Estimates from a network trained on simulations for materials that may not exist (not simulated directly)

ML-r²SCAN run on PbTi on a-Al2O3, interfacial oxygen 7 nm⁻² (remark: a learned potential made the glass) finished: work per unit area to separate the interface without relaxation = 2.47 J m⁻²
ML-r²SCAN run on crystalline TaC on amorphous HfO2 (remark: a learned potential made the glass) finished: work per unit area to separate the interface without relaxation = 1.99 J m⁻²